Rough figures, taken from calculations and perturbed at random

beta-Ga2O3, nearest-neighbor pair of the Ga vacancy and N replacing an O atom
functional: approximate HSE06
remark: N_O–v_Ga can rearrange into a lower defect; v_Ga can rearrange into a lower defect
fixed-charge binding energy (q = -3): 0.15 eV

diamond cubic Si (Fd-3m), nearest-neighbour pair of Pt at a site normally held by Si and Zn substituting for Si
functional: approximate HSE06
remark: at or just beyond a band edge in HSE06
thermodynamic charge transition level (-1/-2) from the valence band: 1.11 eV

wurtzite BeO (P63mc), complex of B on the Be site and Li on the Be site
functional: approximate HSE06
remark: some electrons of B_Be–Li_Be(-4) may be the host's own; B_Be–Li_Be(-4) may not be converged; B_Be–Li_Be(-6) can rearrange into a lower defect; some electrons of B_Be–Li_Be(-6) may be the host's own; B_Be–Li_Be(-6) may not be converged
transition level above valence band (-4/-6): 8.98 eV

diamond-cubic Ge, complex of As in place of one Ge atom and a H atom at an interstitial site
functional: approximate HSE06
neutral-state association energy: 1.29 eV

3C-SiC, C_Si substitutional defect as a nearest neighbour of a single H interstitial
functional: approximate HSE06
reaction energy gain for C_Si(0) + H_i(+1) + e⁻ → C_Si–H_i(0): 2.37 eV

monoclinic HfO2, C at an O site paired with a F atom at an interstitial site
functional: approximate HSE06
remark: C_O–F_i(+1) can rearrange into a lower defect; C_O–F_i can rearrange into a lower defect
thermodynamic +1/0 level above the valence band: 3.43 eV

SiGe, ordered as zinc blende (the real alloy is random), complex of a gallium atom occupying a silicon site and interstitial fluorine
functional: approximate HSE06
remark: Ga_Si–F_i(0) can rearrange into a lower defect; Ga_Si–F_i can rearrange into a lower defect; F_i can rearrange into a lower defect
binding energy of the neutral pair: 1.65 eV

Hf0.5Zr0.5O2 in hafnia's polar orthorhombic form, with Hf and Zr in alternate (001) planes, Sc at a site normally held by Hf adjacent to Ta substituting for Hf
functional: approximate HSE06
complex binding energy, Sc_Hf(-1) + Ta_Hf(0) → Sc_Hf–Ta_Hf(-1): 0.24 eV

wurtzite GaN, vacancy of Ga next to interstitial H
functional: approximate HSE06
association energy for v_Ga(-3) + H_i(+1) → v_Ga–H_i(-2): 3.64 eV

zircon, ZrSiO4, V_Zr-H_i complex
functional: approximate HSE06
remark: the host may rearrange around v_Zr–H_i(+1)
(+1/-1) level measured from the valence band maximum: 1.12 eV

HfSiO4, F in interstitial configuration in the -1 charge state, zircon-type
functional: approximate HSE06
hopping barrier for long-range diffusion (along [0 0 1]): 0.12 eV

monoclinic ZrO2, Al_Zr-Ta_Zr complex
functional: approximate HSE06
(+1/0) level measured from the valence band maximum: 0.67 eV

theta-Al2O3 (C2/m), F_O-Ga_Al complex
functional: approximate HSE06
fixed-charge binding energy (q = -1): 1.42 eV

alpha-quartz SiO2, substitutional Sn on the Si site and C at a site normally held by O side by side
functional: approximate HSE06
neutral complex dissociation energy: 0.29 eV

hexagonal BN, nearest-neighbor pair of Mg replacing a B atom and C substituting for N
functional: approximate HSE06
remark: C_N–Mg_B(-2) has rearranged away from the named sites
binding energy of the complex formed via C_N(-1) + Mg_B(-1) → C_N–Mg_B(-2): 0.77 eV